formula & symmetry & functional & direct absorption onset at α = 1 μm⁻¹ [eV] \\
\hline
strontium dioxide & C2/c, no. 15 & ML-r2SCAN+rVV10 shifted to the HSE06 gap & 5.45 \\
SnGeTeSe & Pmn2_1, no. 31 & ML-r2SCAN+rVV10 shifted to the HSE06 gap & 1.00 \\